Estimated by a model fitted to DFT

With estimated HSE06, we obtain for interstitial K next to interstitial Na in monoclinic HfO2 a complex binding energy with E_F at the conduction band's bottom of 0.3 eV. Calculations on a nearest-neighbor pair of the Zn vacancy and B at a Ga site in InGaZnO4 in P2/m (an ordered alloy) with ML-HSE06 yield a fixed-charge binding energy for B_Ga(+1) + v_Zn(+1) → B_Ga–v_Zn(+2) of 0.52 eV. Calculations on the V_Zr-O_i complex in Hf0.5Zr0.5O2 in hafnia's polar orthorhombic form, with Hf and Zr in alternate (001) planes with ML-predicted HSE06 yield a binding energy when E_F lies at the conduction band's bottom of -0.12 eV. With ML-predicted HSE06, we obtain for the P_Ge-Ta_Ge complex in hexagonal GeO2 a binding energy of the 0 complex of 1.45 eV. Calculations on the 1NN complex of one Fe atom in place of a host Al atom with Be substituting for Al in α-Al2O3 with ML-HSE06 yield a pair binding energy at total charge +2 of 0.25 eV. Calculations on the V_P defect with the S-on-P substitution as its nearest neighbour in zinc-blende GaP with surrogate HSE06 yield a pair binding energy (S_P(+1) + v_P(+1) → S_P–v_P(+2)) of -0.16 eV. With estimated HSE06, we obtain for a single K interstitial in the first coordination shell of the Be_B substitutional defect in BN in F-43m a binding energy (positive if they attract) (Be_B(-1) + K_i(+1) → Be_B–K_i(0)) of 1.13 eV. Calculations on a K_Ga substitution paired with sulfur at a nitrogen site in wurtzite GaN with ML-predicted HSE06 yield a binding energy for K_Ga(0) + S_N(+1) → K_Ga–S_N(+1) of 0.59 eV. Calculations on O at a C site next to a Se atom occupying a Si site in 4H-SiC with ML-predicted HSE06 yield a Fermi-level-dependent binding energy at mid-gap of 1.33 eV. Calculations on an interstitial Co atom complexed with an interstitial vanadium atom in Si with ML-predicted HSE06 hybrid DFT yield an association energy (energy cost of separating the pair) for (Co$_{i}$–vanadium$_{i}$)$^{0}$ from Co$_{i}^{0}$ + vanadium$_{i}^{0}$ of 0.93 eV. Calculations on a Cu_Si substitution next to a vacant N site in orthorhombic Si2N2O with ML-HSE06 yield a binding energy of the neutral pair of 5.29 eV. Calculations on Sn substituting for Zr and the Ta_Zr substitutional defect side by side in monoclinic ZrO2 with ML-estimated HSE06 yield a pair binding energy for a Fermi level at mid-gap of 0.09 eV. Calculations on a single Na atom replacing Al and one C atom in place of a host N atom side by side in w-AlN with ML-HSE06 yield a binding energy for C_N(+1) + Na_Al(+1) → C_N–Na_Al(+2) of 3.8 eV. Calculations on a complex of Be at a Ga site and Na substituting for Ga in β-Ga2O3 with ML-estimated HSE06 yield an energy gain upon Be_Ga(0) + Na_Ga(0) → Be_Ga–Na_Ga(0) of 1.1 eV. Calculations on the nearest-neighbour configuration of Li at an interstitial site and one Li atom in an interstitial position in hexagonal La2O3 with estimated HSE06 yield a pair binding energy (Li_i(0) + Li_i(0) → Li_i–Li_i(0)) of 0.35 eV. With surrogate HSE06, we obtain for the Mg_Al-V_Al pair in zinc-blende AlAs in F-43m a binding energy of the complex formed via Mg_Al(-1) + v_Al(-2) → Mg_Al–v_Al(-3) of -0.4 eV. With estimated HSE06, we obtain for P on Si's site next to Sc on Si's site in α-quartz SiO2 a charge-neutral pair binding energy of 6.52 eV. With estimated HSE06, we obtain for a complex of an Al_Mg substitution and P at a Mg site in MgO in Fm-3m an energy gain upon Al_Mg(+1) + P_Mg(-2) + e⁻ → Al_Mg–P_Mg(-2) of 1.74 eV. Calculations on the first-neighbour pair formed by one N atom in an interstitial position and Ge on the Ga sublattice in zinc-blende GaAs in F-43m with ML-estimated HSE06 yield a E_B (neutral) of 1.3 eV. With ML-estimated HSE06, we obtain for the N_O-Sb_Zn pair in wurtzite ZnO a binding energy (Fermi level at the valence band's top) of -0.42 eV. Calculations on Ta on the Be site beside a S atom occupying an O site in bromellite (BeO) with ML-predicted HSE06 yield a charge-conserving binding energy for S_O(0) + Ta_Be(+2) → S_O–Ta_Be(+2) of 0.67 eV. With estimated HSE06, we obtain for interstitial K next to interstitial Na in diamond a binding energy (positive if they attract) (between neutral defects) of 0.62 eV. Calculations on the nearest-neighbour configuration of a single Mg atom replacing Si and one H atom in an interstitial position in SiGe, ordered as zinc blende (the real alloy is random) with ML-HSE06 yield a binding energy with the Fermi level at mid-gap of 1.15 eV. With ML-predicted HSE06, we obtain for an interstitial Li atom with the Mg_Y substitutional defect as its nearest neighbour in bixbyite Y2O3 a fixed-charge binding energy for Mg_Y(-1) + Li_i(+1) → Mg_Y–Li_i(0) of 0.74 eV.